Estimates from a network trained on simulations for possibly hypothetical materials (not first-principles results)

## N24H38Si2 in P-1
ML-HSE06 results
predicted min. direct gap: 4.54 eV